Estimated by a model fitted to DFT

compound  symmetry  system  method  result
wurtzite GaN  P63mc  Y on Ga's site next to interstitial Cr  surrogate HSE06  binding energy of the complex (E_F at the CBM, > 0 is attractive) 0.32 eV
polar orthorhombic hafnium oxide  Pca2₁  complex formed by an iron interstitial defect and a cadmium dopant on a hafnium site (Feᵢ–Cd_Hf)  ML-predicted HSE06  binding energy of the complex (Cd_Hf⁻ + Feᵢ³⁺ -> (Cd_Hf-Feᵢ)²⁺, > 0 is attractive) 2.04 eV
WSe2  P63/mmc  Cr migration by the interstitial mechanism, bulk 2H, charge +2  surrogate r2SCAN  migration barrier 1.1 eV
bixbyite indium oxide  -  complex formed by an oxygen self-interstitial and a calcium dopant on an indium site (Oᵢ–Ca_In)  estimated HSE06  binding energy of the complex (neutral defects, > 0 is attractive) 1.51 eV